Task: estimate the ML-r2SCAN result for CsSrAsO3 (P213).
Answer: average linear thermal expansion coefficient at room temperature 18.2 10⁻⁶/K

Task: estimate the ML-r²SCAN, quasi-harmonic to first order result for Sr2Sc10Zn3Te5 (P4/mmm).
Answer: mean linear thermal expansion coefficient at room temperature from r2SCAN 13.6 10⁻⁶/K

Q: What does ML-r2SCAN give for La2CaO4 (Pnma)?
A: The average linear thermal expansion coefficient at room temperature is 12.7 10⁻⁶/K.

Q: What does ML-r²SCAN, quasi-harmonic to first order give for Li4Sr3C2N6 (C2/m)?
A: The mean linear thermal expansion coefficient at room temperature from r2SCAN is 18.8 10⁻⁶/K.